{"compound": "Na2CoSe2O6", "space_group": "R-3m", "method": "ML-r²SCAN", "energy separation between the two lowest conduction bands [eV]": 0.50}
{"compound": "CuMnBa4N2F11", "space_group": "P-1", "method": "ML-r²SCAN", "energy separation between the two lowest conduction bands [eV]": 2.01}
{"compound": "CdRa2TeS5", "space_group": "Cmc21", "method": "ML-r2SCAN+rVV10", "energy separation between the two lowest conduction bands [eV]": 0.29}
{"compound": "Hg2Mo3O12Se", "space_group": "P21/c", "method": "ML-r²SCAN", "energy separation between the two lowest conduction bands [eV]": 0.00}
{"compound": "Ca5N2S2", "space_group": "C2/m", "method": "ML-r2SCAN+rVV10", "energy separation between the two lowest conduction bands [eV]": 1.08}
{"compound": "HfZr4Ge3O16", "space_group": "Pmc21", "method": "ML-r²SCAN", "energy separation between the two lowest conduction bands [eV]": 0.14}
{"compound": "MoCoNi2O6", "space_group": "C2/m", "method": "ML-r²SCAN", "energy separation between the two lowest conduction bands [eV]": 0.25}
{"compound": "CuSn2N3O12", "space_group": "R-3c", "method": "ML-r²SCAN", "energy separation between the two lowest conduction bands [eV]": 0.28}
{"compound": "BiTeAs7Cl4", "space_group": "R3m", "method": "ML-r2SCAN+rVV10", "energy separation between the two lowest conduction bands [eV]": 0.44}
{"compound": "Ca2H3B5O11", "space_group": "C2", "method": "ML-r²SCAN", "energy separation between the two lowest conduction bands [eV]": 1.09}
{"compound": "C8H14CaO12", "space_group": "P-421c", "method": "ML-r2SCAN+rVV10", "energy separation between the two lowest conduction bands [eV]": 0.02}
{"compound": "Dy2ZnSe4", "space_group": "Pnma", "method": "ML-r²SCAN", "energy separation between the two lowest conduction bands [eV]": 0.01}
{"compound": "C15H19BrO3", "space_group": "P-1", "method": "ML-r2SCAN+rVV10", "energy separation between the two lowest conduction bands [eV]": 0.06}
{"compound": "Ni8H8O14P2Sn4", "space_group": "P21/c", "method": "ML-r2SCAN+rVV10", "energy separation between the two lowest conduction bands [eV]": 0.01}
{"compound": "ThLiCsTe3", "space_group": "Cmcm", "method": "ML-r2SCAN+rVV10", "energy separation between the two lowest conduction bands [eV]": 0.15}
{"compound": "Sr12Ca4As4I15Cl5", "space_group": "Pmm2", "method": "ML-r2SCAN+rVV10", "energy separation between the two lowest conduction bands [eV]": 0.06}
{"compound": "CdBeSi2P4", "space_group": "I-42m", "method": "ML-r²SCAN", "energy separation between the two lowest conduction bands [eV]": 0.23}
{"compound": "TaKSi2O7", "space_group": "P4bm", "method": "ML-r²SCAN", "energy separation between the two lowest conduction bands [eV]": 0.07}
{"compound": "NaScSi2N4", "space_group": "Pbcn", "method": "ML-r²SCAN", "energy separation between the two lowest conduction bands [eV]": 0.03}
{"compound": "Sn3HgCs2Se8", "space_group": "P212121", "method": "ML-r2SCAN+rVV10", "energy separation between the two lowest conduction bands [eV]": 0.21}
{"compound": "cadmium titanate (CdTiO3)", "space_group": "R3c", "method": "ML-r²SCAN", "energy separation between the two lowest conduction bands [eV]": 0.03}
{"compound": "UK6O6", "space_group": "R-3m", "method": "ML-r²SCAN", "energy separation between the two lowest conduction bands [eV]": 0.45}
{"compound": "AgMg2(PO4)2", "space_group": "I4cm", "method": "ML-r²SCAN", "energy separation between the two lowest conduction bands [eV]": 2.99}
{"compound": "C7H3N2RbO6", "space_group": "P3121", "method": "ML-r2SCAN+rVV10", "energy separation between the two lowest conduction bands [eV]": 0.00}